# Learned estimates of DFT results

At the ML-r2SCAN+rVV10 level, the (001) surface of Ba2In8NiRh (space group Pmma) shows an E_surf of 0.78 J m-2. According to ML-DFT-r2SCAN, the (10-12) surface of KHf3Ti3BN (space group P-3m1) has an E_surf of 1.18 J m-2.